Within ML-r2SCAN+rVV10 with HSE06 band edges, the TiN (100)/monolayer GaSe junction (remark: this method failed a lab check) is found to have a Φ<sub>Bn</sub> of 0.3 eV. Within ML-r2SCAN+rVV10 with HSE06 band edges, the Fe (110)/monolayer SnSe junction (remark: this method failed a lab check) is found to have a Φ<sub>Bn</sub> of 0.8 eV. the HfSiS/monolayer PtSe<sub>2</sub> junction was studied in ML-r2SCAN+rVV10 with HSE06 band edges (remark: this method failed a lab check), where its Φ<sub>Bn</sub> equals 0.8 eV. monolayer SnSe on Cd(0001) was studied in ML-r2SCAN+rVV10 with HSE06 band edges (remark: this method failed a lab check), where its Φ<sub>Bn</sub> equals 0.6 eV. the Mo (111)/monolayer InSe junction was studied in ML-r2SCAN+rVV10 with HSE06 band edges (remark: this method failed a lab check), where its Φ<sub>Bn</sub> equals 1.0 eV. Within ML-r2SCAN+rVV10 with HSE06 band edges, the Nb<sub>2</sub>CS<sub>2</sub>/monolayer MoSSe (Se side down) junction (remark: this method failed a lab check) is found to have a Φ<sub>Bn</sub> of 1.7 eV. the Ni (111)/monolayer PtSe<sub>2</sub> junction was studied in ML-r2SCAN+rVV10 with HSE06 band edges (remark: this method failed a lab check), where its Φ<sub>Bn</sub> equals 1.1 eV. Within ML-r2SCAN+rVV10 with HSE06 band edges, the Zn (0001)/monolayer SnS junction (remark: this method failed a lab check) is found to have a Φ<sub>Bn</sub> of 0.9 eV.